Q: What does ML-r2SCAN+rVV10 with HSE06 band edges give for monolayer SnS contacted by Y(0001) (remark: this method failed a lab check)?
A: The Schottky barrier height for electrons is 0.91 eV.

Task: estimate the ML-r2SCAN with HSE06's shift result for amorphous Fe52B31Si17 oxide (remark: a learned potential made the glass; this method failed a lab check).
Answer: predicted Eg (Tauc) 4.32 eV